Surrogate-model predictions

ML-predicted r2SCAN+rVV10 run on trigonal SiTe2(0001)/tetragonal Nb4O5(100) stack finished: ideal work of separation (W_sep) = 2.39 J/m²
ML-predicted r2SCAN+rVV10 run on layered perovskite Ca3Ti2O7(100)/tetragonal InGaP2(100) [zincblende (110)] stack finished: ideal work of separation (W_sep) = 0.82 J/m²
ML-predicted r2SCAN+rVV10 run on cubic BaZrO3(100)/body-centered cubic Ag3PO4(100) stack finished: ideal work of separation (W_sep) = 1.63 J/m²
ML-predicted r2SCAN+rVV10 run on B2 SmRh(110)/fcc Cu(100) stack finished: ideal work of separation (W_sep) = 2.96 J/m²
ML-predicted r2SCAN+rVV10 run on cubic CdTe(100)/orthorhombic AlTaO4(010) stack finished: ideal work of separation (W_sep) = 0.59 J/m²
ML-predicted r2SCAN+rVV10 run on cubic RhSi(110)/orthorhombic BaPd(010) stack finished: ideal work of separation (W_sep) = 1.9 J/m²
ML-predicted r2SCAN+rVV10 run on hexagonal ScB2(11-20)/B2 HoHg(110) stack finished: ideal work of separation (W_sep) = 3.19 J/m²
ML-predicted r2SCAN+rVV10 run on rhombohedral LiPb(10-11)/monoclinic Bi2O3(010) stack (remark: this method failed a lab check: work of separation) finished: ideal work of separation (W_sep) = 0.91 J/m²
ML-predicted r2SCAN+rVV10 run on Sb(0001) on CaF2(110) (fluorite structure) (remark: this method failed a lab check: a work of adhesion's change between two substrates) finished: separation work = 0.26 J/m²
ML-predicted r2SCAN+rVV10 run on P21/c MoO2(010) on Pm-3m FeNi3(111) finished: ideal work of separation (W_sep) = 2.03 J/m²
ML-predicted r2SCAN+rVV10 run on α-V3S(110)/orthorhombic Ag2GeS3(110) stack (remark: this method failed a lab check: work of separation) finished: ideal work of separation (W_sep) = 2.09 J/m²
ML-predicted r2SCAN+rVV10 run on rhombohedral BaSiF6(11-20)/rhombohedral RbLuSe2(0001) stack finished: ideal work of separation (W_sep) = 0.33 J/m²
ML-predicted r2SCAN+rVV10 run on tetragonal CrO2(100)/hexagonal YSi2(10-10) stack finished: ideal work of separation (W_sep) = 1.87 J/m²
ML-predicted r2SCAN+rVV10 run on P4/mbm Nb3B2(110) on Pnma YF3(010) (remark: this method failed a lab check: work of separation) finished: ideal work of separation (W_sep) = 1.06 J/m²
ML-predicted r2SCAN+rVV10 run on Ba(110) on BN(0001) (layered boron nitride structure) (remark: this method failed its lab check) finished: separation work = 0.2 J/m²
ML-predicted r2SCAN+rVV10 run on tetragonal Pt2Si(112)/α-Co2Si(101) stack finished: ideal work of separation (W_sep) = 3.64 J/m²